Approximate values from a learned model (not first-principles results)

compound; symmetry; system; theory; remark; result
Ca2Mg2Ni6H13; I4mm; (103) surface; ML-DFT (r2SCAN); -; surface energy per unit area 0.9 J/m²
Zr2PtIn(201); #123; -; ML-DFT (r2SCAN); -; meta-GGA (r2SCAN) adsorption energy for *S -3.2 eV
cubic GeTe (100)/SrTiO3 (110); -; -; ML-r²SCAN+rVV10 with HSE06 band edges; -; valence band offset ΔE_v (positive if lower in the substrate) 3.2 eV
TiGa3/AlN (0001) metal-semiconductor junction; -; -; ML-r²SCAN with HSE06 band edges; this method failed a lab check; electron barrier height 2.7 eV
Ti9Al6Ni2Ge4W3; #213; -; ML-r²SCAN, quasi-harmonic to first order; -; direction-averaged linear expansion coefficient α_L(300 K) computed with the r2SCAN functional 8 ppm/K
Ca5Ge2N6(11-1); #12; -; ML-DFT (r2SCAN); -; ionization energy 3.3 eV
GaAl3S6; #2; -; ML-DFT (r2SCAN); -; estimated VBM–CBM gap 2.6 eV
GeSi2; #74; -; ML-hybrid DFT (HSE06); -; hole effective mass 0.29 m0